Machine-learning estimates for possibly hypothetical materials.

AsS2 [C2/m], neutral As vacancy, As-rich by ML-r2SCAN+rVV10 -> energy of formation 1.66 eV
Sc4SiC2Bi [P-6m2, no. 187], neutral Si-site vacancy, Si-rich by ML-r2SCAN -> energy of formation 1.18 eV
Bi2NiTcO6 [C2/c, no. 15], neutral Bi-site vacancy, Bi-rich by ML-r2SCAN+U -> energy of formation 3.19 eV
CdInAlSnN4 [I-4], neutral N vacancy, N-rich by ML-r2SCAN -> energy of formation 1.24 eV
Ra7SrTi8O24 [I4mm, no. 107], neutral O-site vacancy, O-rich by ML-r2SCAN -> energy of formation 5.19 eV
BaNiIn2 [Cmcm, no. 63], neutral Ba-site vacancy, Ba-rich by ML-r2SCAN -> energy of formation 2.45 eV
Ba2PdPt [R3m, no. 160], neutral Pt-site vacancy, Pt-rich by ML-r2SCAN -> energy of formation 1.55 eV
Co2B7 [Pbam], neutral Co vacancy, Co-rich by ML-r2SCAN -> energy of formation 1.79 eV
orthorhombic In2Mo3O12, neutral O-site vacancy, O-rich by ML-r2SCAN -> energy of formation 4.70 eV
LaCuOSe [P4/nmm, no. 129], neutral La-site vacancy, La-rich by ML-r2SCAN -> energy of formation 8.51 eV
Bi2O3 [C2/c, no. 15], neutral O-site vacancy, O-rich by ML-r2SCAN -> energy of formation 3.16 eV
Ba3Au2 [R-3], neutral Au vacancy, Au-rich by ML-r2SCAN -> energy of formation 1.61 eV